# A fitted model's guesses for possibly hypothetical materials (not simulated directly)

When monolayer PtTe2 on Re(10-10) is calculated with ML-r²SCAN+rVV10 with HSE06 band edges (remark: this method failed a lab check), the n-type barrier height is 1.15 eV. When ML Bi$_{2}$Se$_{3}$ in contact with Ga (010) is calculated with ML-r²SCAN+rVV10 with HSE06 band edges (remark: this method failed a lab check), the n-type barrier height is -0.79 eV. We ran ML-r²SCAN+rVV10 with HSE06 band edges on ML SnS in contact with Sb (0001) (remark: this method failed a lab check) and found that its n-type barrier height is 1.09 eV. When ML BiOI in contact with ZrSiTe is calculated with ML-r²SCAN+rVV10 with HSE06 band edges (remark: this method failed a lab check), the n-type barrier height is 0.10 eV. We ran ML-r²SCAN+rVV10 with HSE06 band edges on monolayer PbI2 on ZrN(100) (remark: this method failed a lab check) and found that its n-type barrier height is 0.45 eV. When ML HfS$_{2}$ in contact with TaC (100) is calculated with ML-r²SCAN+rVV10 with HSE06 band edges (remark: this method failed a lab check), the n-type barrier height is 0.25 eV. We ran ML-r²SCAN+rVV10 with HSE06 band edges on ML GeS in contact with Os (0001) (remark: this method failed a lab check) and found that its n-type barrier height is 0.92 eV. We ran ML-r²SCAN+rVV10 with HSE06 band edges on ML BiOI in contact with Td-WTe$_{2}$ (remark: this method failed a lab check) and found that its n-type barrier height is -0.10 eV. When ML TiS$_{3}$ in contact with Td-MoTe$_{2}$ is calculated with ML-r²SCAN+rVV10 with HSE06 band edges (remark: this method failed a lab check), the n-type barrier height is 0.35 eV. We ran ML-r²SCAN+rVV10 with HSE06 band edges on ML PtSe$_{2}$ in contact with In (101) (remark: this method failed a lab check) and found that its n-type barrier height is 0.62 eV. When ML Bi$_{2}$Se$_{3}$ in contact with NiAl (110) is calculated with ML-r²SCAN+rVV10 with HSE06 band edges (remark: this method failed a lab check), the n-type barrier height is -0.71 eV. When ML ZrS$_{2}$ in contact with Ti$_{3}$C$_{2}$Cl$_{2}$ is calculated with ML-r²SCAN+rVV10 with HSE06 band edges (remark: this method failed a lab check), the n-type barrier height is 0.25 eV. We ran ML-r²SCAN+rVV10 with HSE06 band edges on ML Bi$_{2}$Se$_{3}$ in contact with HfSiS (remark: this method failed a lab check) and found that its n-type barrier height is -0.56 eV. When ML ZrSe$_{2}$ in contact with Re (0001) is calculated with ML-r²SCAN+rVV10 with HSE06 band edges (remark: this method failed a lab check), the n-type barrier height is 0.30 eV. When monolayer SnS2 on Mg(10-10) is calculated with ML-r²SCAN+rVV10 with HSE06 band edges (remark: this method failed a lab check), the n-type barrier height is 0.41 eV. When ML PtSe$_{2}$ in contact with VS$_{2}$ is calculated with ML-r²SCAN+rVV10 with HSE06 band edges (remark: this method failed a lab check), the n-type barrier height is 1.23 eV. We ran ML-r²SCAN+rVV10 with HSE06 band edges on ML arsenene in contact with Td-WTe$_{2}$ (remark: this method failed a lab check) and found that its n-type barrier height is 1.18 eV. We ran ML-r²SCAN+rVV10 with HSE06 band edges on ML PtS$_{2}$ in contact with Zn (10$\bar{1}$0) (remark: this method failed a lab check) and found that its n-type barrier height is 0.78 eV. When ML WSSe (Se side down) in contact with Au (100) is calculated with ML-r²SCAN+rVV10 with HSE06 band edges (remark: this method failed a lab check), the n-type barrier height is 1.14 eV. We ran ML-r²SCAN+rVV10 with HSE06 band edges on ML antimonene in contact with Ag (100) (remark: this method failed a lab check) and found that its n-type barrier height is 0.64 eV. We ran ML-r²SCAN+rVV10 with HSE06 band edges on ML MoSe$_{2}$ in contact with TiN (110) (remark: this method failed a lab check) and found that its n-type barrier height is 0.42 eV. We ran ML-r²SCAN+rVV10 with HSE06 band edges on monolayer MoSe2 on Ti(0001) (remark: this method failed a lab check) and found that its n-type barrier height is 0.78 eV. When ML WSSe (S side down) in contact with NiSi$_{2}$ (111) is calculated with ML-r²SCAN+rVV10 with HSE06 band edges (remark: this method failed a lab check), the n-type barrier height is 0.54 eV. We ran ML-r²SCAN+rVV10 with HSE06 band edges on ML GaTe in contact with MoSi$_{2}$ (110) (remark: this method failed a lab check) and found that its n-type barrier height is 0.49 eV. We ran ML-r²SCAN+rVV10 with HSE06 band edges on ML ZrSe$_{3}$ in contact with NiTe$_{2}$ (remark: this method failed a lab check) and found that its n-type barrier height is 0.41 eV. We ran ML-r²SCAN+rVV10 with HSE06 band edges on ML MoTe$_{2}$ in contact with IrTe$_{2}$ (remark: this method failed a lab check) and found that its n-type barrier height is 0.87 eV. When ML WSi$_{2}$N$_{4}$ in contact with TaN (110) is calculated with ML-r²SCAN+rVV10 with HSE06 band edges (remark: this method failed a lab check), the n-type barrier height is 0.46 eV. When ML BiOCl in contact with Al (100) is calculated with ML-r²SCAN+rVV10 with HSE06 band edges (remark: this method failed a lab check), the n-type barrier height is -0.20 eV. We ran ML-r²SCAN+rVV10 with HSE06 band edges on ML InSe in contact with Re (0001) (remark: this method failed a lab check) and found that its n-type barrier height is 0.68 eV. We ran ML-r²SCAN+rVV10 with HSE06 band edges on ML WSSe (S side down) in contact with Zn (0001) (remark: this method failed a lab check) and found that its n-type barrier height is 0.37 eV. When monolayer MoTe2 on graphite is calculated with ML-r²SCAN+rVV10 with HSE06 band edges (remark: this method failed a lab check), the n-type barrier height is 0.85 eV. We ran ML-r²SCAN+rVV10 with HSE06 band edges on ML h-BN in contact with In (001) (remark: this method failed a lab check) and found that its n-type barrier height is 2.61 eV.